Learned estimates of DFT results (not first-principles results)

According to ML-r2SCAN, amorphous SiO2/HfO2 with a mixed-oxide dipole layer (50% Dy, 50% V, 3.6×10¹⁴ cations/cm²) (remark: a learned potential made the glass; this method failed a lab check; the HfO2 is largely crystalline) has a threshold shift of -0.22 V.
At the ML-r²SCAN with HSE06 band edges level, RhSn on InAs(001) (remark: this method failed a lab check) shows an electron barrier of -0.4 eV.
At the ML-r²SCAN+rVV10 with HSE06 band edges level, F on Se's site in Si2Se3 (space group R-3c) (in the growth that favours it most) (remark: further charges may be stable) shows a formation energy with Fermi level in mid gap of 1.7 eV.
At the ML-r²SCAN+U level, TaGaMnO6 (space group P42nm) shows a hole mass of 1.9 m_e.